# A fitted model's guesses for real and hypothetical materials (not first-principles results)

With ML-r²SCAN+rVV10, we obtain for ordered FrRb1.5Na0.5Li3Bi2 (Pmmn, No. 59) a valence-band hole effective mass of 0.67 m₀.
Calculations on C3H6Br10O2 (Pm) with ML-r²SCAN+rVV10 yield a valence-band hole effective mass of 4.3 m₀.
Calculations on SrZrSi3O9 (P-6c2, No. 188) with ML-r²SCAN yield a valence-band hole effective mass of 3.04 m₀.
Calculations on K2Tl2CdF6 (C2/m, No. 12) with ML-r²SCAN yield a valence-band hole effective mass of 2.41 m₀.
Calculations on Cs5La3Se3S4 (R3m, No. 160) with ML-r²SCAN+rVV10 yield a valence-band hole effective mass of 1.96 m₀.
With ML-r²SCAN, we obtain for H2As2GeO6 (C2/m, No. 12) a valence-band hole effective mass of 2.08 m₀.
With ML-r²SCAN+rVV10, we obtain for RuBrCl3 (C2/m, No. 12) a valence-band hole effective mass of 3.6 m₀.
With ML-r²SCAN+rVV10, we obtain for GeWO5 (I4/mmm, No. 139) a valence-band hole effective mass of 2.39 m₀.
With ML-r²SCAN, we obtain for Mg4Be2ZnNi2H18 (C2/m) a valence-band hole effective mass of 1.11 m₀.
With ML-r²SCAN+rVV10, we obtain for ordered Cs0.375K0.5Rb0.125TeAu (P-1, No. 2) a valence-band hole effective mass of 0.85 m₀.
With ML-r²SCAN, we obtain for CaMgFeH6 (P2_1, No. 4) a valence-band hole effective mass of 18.2 m₀.
With ML-r²SCAN, we obtain for Rb2CaCdP2 (Ibam, No. 72) a valence-band hole effective mass of 1.41 m₀.
With ML-r²SCAN, we obtain for Cs2Sc2Sb2O7 (P-3m1, No. 164) a valence-band hole effective mass of 4.9 m₀.
With ML-r²SCAN, we obtain for Nb2V4O9 (P-1) a valence-band hole effective mass of 7.5 m₀.
Calculations on EuHWIO4 (P4_2/mnm, No. 136) with ML-r²SCAN yield a valence-band hole effective mass of 23.5 m₀.
Calculations on RbNbOI2Cl2 (C2, No. 5) with ML-r²SCAN+rVV10 yield a valence-band hole effective mass of 1.34 m₀.
Calculations on IrTe6I3 (P1, No. 1) with ML-r²SCAN+rVV10 yield a valence-band hole effective mass of 0.81 m₀.
Calculations on ZnFe5BiO10 (Fmmm, No. 69) with ML-r²SCAN+U yield a valence-band hole effective mass of 1.54 m₀.
With ML-r²SCAN+rVV10, we obtain for ordered AgI0.5Cl0.5 (I-42d, No. 122) a valence-band hole effective mass of 1.45 m₀.
With ML-r²SCAN, we obtain for ZnAlB3O7 (Cmme) a valence-band hole effective mass of 1.90 m₀.
Calculations on C15H19NO4S (P2_1, No. 4) with ML-r²SCAN+rVV10 yield a valence-band hole effective mass of 12.0 m₀.
Calculations on BiF3 (R-3c) with ML-r²SCAN yield a valence-band hole effective mass of 0.76 m₀.
With ML-r²SCAN+rVV10, we obtain for Li8LaBi3Se12 (P-1, No. 2) a valence-band hole effective mass of 1.25 m₀.
Calculations on LiAlW2O8 (P-1) with ML-r²SCAN yield a valence-band hole effective mass of 6.4 m₀.